Estimated by a model fitted to DFT

rock-salt magnesia, Pᵢ migration, q=+5 / ML-predicted DFT-r2SCAN / migration barrier: 3.27 eV
bixbyite yttrium(III) oxide, vacancy-mediated sulfur diffusion on the oxygen sublattice, q=+2 / estimated DFT-HSE06 / migration barrier: 1.84 eV
β-gallia, Feᵢ migration, q=+4 / ML-estimated DFT-HSE06 / migration barrier: 0.88 eV
tetragonal strontium titanium oxide, Nbᵢ migration, q=+2 / ML-DFT-r2SCAN / migration barrier: 1.99 eV